Machine-learning estimates for possibly hypothetical materials (not first-principles results).

compound  symmetry  method  estimated band gap [eV]
K4WSe5  P213  ML-DFT (r2SCAN)  1.26